Surrogate-model predictions

ML-predicted r2SCAN+rVV10 run on ThP(100) [Fm-3m] on Sb2S3(100) [Pnma] (remark: this method failed a lab check: work of separation) finished: work per unit area to separate the interface into two free surfaces = 0.98 J/m2
ML-predicted r2SCAN+rVV10 run on GeTe(110) [Fm-3m] on Lu2Sn2O7(110) [Fd-3m] finished: work per unit area to separate the interface into two free surfaces = 0.66 J/m2
ML-predicted r2SCAN+rVV10 run on V6Si5(010) [Ibam] on CsPbF3(100) [Pm-3m] (remark: this method failed a lab check: work of separation) finished: work per unit area to separate the interface into two free surfaces = 1.19 J/m2
ML-predicted r2SCAN+rVV10 run on Pm-3m ErMg(100) on Fd-3m YRh2(100) finished: work per unit area to separate the interface into two free surfaces = 3.71 J/m2
ML-predicted r2SCAN+rVV10 run on Cr3Si(111) [Pm-3n] on RuAs2(001) [Pnnm] (remark: this method failed a lab check: work of separation) finished: work per unit area to separate the interface into two free surfaces = 3.78 J/m2
ML-predicted r2SCAN+rVV10 run on Hf(0001) [P63/mmc] on RbAgO(101) [I4/mmm] (remark: this method failed a lab check: work of separation) finished: work per unit area to separate the interface into two free surfaces = 2.66 J/m2
ML-predicted r2SCAN+rVV10 run on Pm-3m NbIr3(111) on R-3m Sb2Te3(0001) (remark: this method failed a lab check: work of separation) finished: work per unit area to separate the interface into two free surfaces = 1.82 J/m2
ML-predicted r2SCAN+rVV10 run on Zn(0001) coating on O-terminated PdCoO2(0001) (remark: this method has passed no lab check, and failed one on pairs that react) finished: reversible work per unit area to separate the interface into two free surfaces = 2.86 J/m2
ML-predicted r2SCAN+rVV10 run on NbN(10-11) [P-6m2] on Rh(100) [Fm-3m] finished: work per unit area to separate the interface into two free surfaces = 4.73 J/m2
ML-predicted r2SCAN+rVV10 run on I41/amd Sn(101) on F-43m ZnS(111)B (remark: this method failed a lab check: work of separation) finished: work per unit area to separate the interface into two free surfaces = 0.84 J/m2
ML-predicted r2SCAN+rVV10 run on CaPtO3(010) [Cmcm] on Ca2PI(0001) [R-3m] finished: work per unit area to separate the interface into two free surfaces = 1.83 J/m2
ML-predicted r2SCAN+rVV10 run on InSe(0001) [P63/mmc] on La2GeI2(0001) [R-3m] finished: work per unit area to separate the interface into two free surfaces = 0.17 J/m2
ML-predicted r2SCAN+rVV10 run on Gd2Ti2O7(100) [Fd-3m] on Ba3SiO5(001) [I4/mcm] finished: work per unit area to separate the interface into two free surfaces = 1.56 J/m2
ML-predicted r2SCAN+rVV10 run on Cr(110) coating on Ti-terminated CaTiO3(010) (remark: this method failed a lab check: a work of adhesion's change between two substrates) finished: reversible work per unit area to separate the interface into two free surfaces = 2.21 J/m2
ML-predicted r2SCAN+rVV10 run on Ni(111) [Fm-3m] on LuIr2(111) [Fd-3m] finished: work per unit area to separate the interface into two free surfaces = 3.97 J/m2
ML-predicted r2SCAN+rVV10 run on I4/mmm In(001) on Cmce Ga(001) finished: work per unit area to separate the interface into two free surfaces = 1.03 J/m2
ML-predicted r2SCAN+rVV10 run on Al(111) coating on Sr-terminated SrHfO3(010) (remark: this method failed a lab check: a work of adhesion's change between two substrates) finished: reversible work per unit area to separate the interface into two free surfaces = 1.11 J/m2
ML-predicted r2SCAN+rVV10 run on SrBi2O4(100) [C2/m] on Cs2SnCl6(110) [Fm-3m] finished: work per unit area to separate the interface into two free surfaces = 0.18 J/m2
ML-predicted r2SCAN+rVV10 run on R3m NiS(11-20) on P-3m1 Ta2C(01-11) finished: work per unit area to separate the interface into two free surfaces = 3.12 J/m2
ML-predicted r2SCAN+rVV10 run on TiN(100) [Fm-3m] on Hf2N2S(0001) [P-3m1] (remark: this method failed a lab check: work of separation) finished: work per unit area to separate the interface into two free surfaces = 1.83 J/m2
ML-predicted r2SCAN+rVV10 run on La2O2Te(101) [I4/mmm] on KAuO2(011) [Pmmm] finished: work per unit area to separate the interface into two free surfaces = 0.91 J/m2
ML-predicted r2SCAN+rVV10 run on RuSb2(110) [Pnnm] on Ba2ZnN2(001) [I4/mmm] finished: work per unit area to separate the interface into two free surfaces = 0.91 J/m2
ML-predicted r2SCAN+rVV10 run on MgGeAs2(110) [I-42d] on BiInO3(100) [Pna21] finished: work per unit area to separate the interface into two free surfaces = 1.39 J/m2
ML-predicted r2SCAN+rVV10 run on R-3c LaAlO3(01-12) on C2221 Y3TaO7(010) finished: work per unit area to separate the interface into two free surfaces = 2.6 J/m2